Surrogate-model predictions

- 4H-SiC, As-on-Si substitution complexed with a S-on-C substitution: ML-predicted DFT-HSE06 binding energy (positive if they attract) (between neutral defects) 1.05 eV